Read every value below as a machine-learned estimate of what the stated method would give, not as a calculation or measurement. Some random noise has been added.

The ML-predicted HSE06 value of the interstitial detachment energy (cost of moving the added interstitial far from the cluster, all species neutral) for an interstitial Ru atom held at a vacant site bordered by four Bi in substitutional positions in germanium is 1.0 eV.
At the ML-predicted r2SCAN level, the segregation energy per atom (most stable interface position minus a position inside the semiconductor) for one Li atom in an interstitial position at the boundary between SiGe(001) and a film of NbIr (remark: an idealized interface) is about -1.9 eV.
In ML-predicted r2SCAN, the interfacial dopant segregation energy associated with Cu at an interstitial site placed at the Ta5Si3-on-Si(111) interface (remark: an idealized interface) is -1.2 eV.
ML-predicted HSE06 predicts the neutral complex binding energy for one Br atom in place of a host O atom and Pd substituting for Zn side by side in wurtzite ZnO to be 1.8 eV.
Going by ML-predicted HSE06, the neutral complex binding energy for the nearest-neighbour configuration of a vacant O site and one Bi atom in place of a host O atom in ZrO2 (P21/c) should be about 3.24 eV.
This section concerns a single Ni atom replacing Ge directly beside substitutional Ta on the Ge site in SiGe, ordered as zinc blende (the real alloy is random) (remark: all defects neutral), whose binding energy in ML-predicted HSE06 is 1.7 eV.
The interstitial-to-cluster binding energy obtained with ML-predicted HSE06 for the complex formed when the Cu_i defect joins the ZnV complex in Si (remark: all defects neutral) is 3.06 eV.
Modelling the Si_B substitutional defect adjacent to an extra O atom between lattice sites in bulk hexagonal BN with ML-predicted HSE06, one finds that the neutral complex binding energy is 5.3 eV.
For a system consisting of the Nb interstitial trapped by a complex of one vacancy and four Se on adjoining lattice sites in silicon, the ML-predicted HSE06 attachment energy (one extra neutral interstitial joining a neutral cluster, positive if bound) is 0.8 eV.
